Estimated by a model fitted to DFT

estimated HSE06 predicts that Mn_Hf–F_i in monoclinic hafnium oxide (P21/c) (remark: shallow levels aren't counted) has a (+1/0) charge transition level above the VBM of 0.8 eV.